Estimates, from a fitted model

ML-estimated band-gap energy [eV]
Rb8CeO6 is 2.9
YVRu2O8 is 0.9
Ba0.1Sn0.9As is 0.47
Ba0.94Cd0.06Se is 3.3
Cs0.17Rb0.83GaS2 is 3.6
ScH3Pb3O6 is 3.1
Li5Ga0.85In0.15Se4 is 3.1
Sr2GdGaTe5 is 1.2
NaDyTe2 is 2.1
BaGd2Zn0.94Mg0.06O5 (Immm, #71) is 4.6
Cd0.5Zn0.52S0.5Se0.48 is 2.5
RbLaTe4 is 1.0
P1.9As0.1Pd3S8 is 2.2
Zn0.55S0.44Ga0.56P0.45 is 2.3
Cd0.5S0.5Se0.53Zn0.47 is 2.4
KNb2.94V0.06Se2O12 is 3.4
Ca2CdWO6 is 3.5
KGa3S5 is 3.5
Ba2SnSe2S2 is 2.2
Zn2Si3O8 is 6.2
Rb1.94STl0.06 is 2.6
NaAl3Zn2S7 is 3.7
EuMoO4Cl is 2.7
Er(InO2)3 is 3.3
Rb0.03Cs0.97 is 3.5
V2Cd2Bi3AsO14 is 2.8
RbZn2BS3Cl2 is 4.9
BiHg6P4Cl6 is 2.1
CsPO3 is 7.3
Eu2Ge2PbS6O is 2.1
NaY(Ge2O5)2 is 5.0
ZnCo2SnS4 is 1.0